Approximate values from a learned model for possibly hypothetical materials (not first-principles results):

Y2Pt3GaSi4 [P-4m2], (112) surface | ML-DFT (r2SCAN) | WF 4.2 eV